Estimates, from a fitted model

For each compound: ML-estimated elastic stiffness c_12 [GPa]; ML-estimated thermal conductivity [W/(m K)]; ML-estimated bulk modulus [GPa]; ML-estimated volume per atom [Å³/atom]; ML-estimated linear thermal expansivity [10⁻⁶/K]
ErAsO4: 46.6 9 144 12.8 5.4
Fm-3m Cu0.95Au0.05: 123 270 146 12.0 16.1
Fm-3m K2NaLaCl6: 12.3 0.9 18.9 30 30.5
SrMg0.68Nb0.32O3: 76 2.5 125 12.7 11.7
Zn3RuO5: 128 3.7 163 11.0 9.7
Ag0.95Si0.05: 87 130 103 16.9 20.0
Fm-3m SrCl1.9Br0.1: 18.3 1.6 35.1 28 26.4
Hf(TeO4)2: 75 5.7 136 12.0 5.1
Mn2N: 68 10 144 10.3 18.0
Zr2Ga8Zn: 61 25 89 17.5 15.2
Mg0.96Mn0.04H2O2: 43.9 13 41.3 8.2 14.7
GaFe2F9: 16.8 4.3 32.3 12.5 17.0
Ga0.96In0.04N: 128 52 194 11.7 4.0
YCu4Al8: 61 37 110 15.4 15.3
Bi7W3: 48.9 2.9 64 26 12.6
Ba4Lu6Te13: 22.0 1.0 38.3 35 13.0
Nb0.76Mo0.24: 140 63 191 17.3 7.1
Mo3SeS5: 60 42 54 18.2 8.2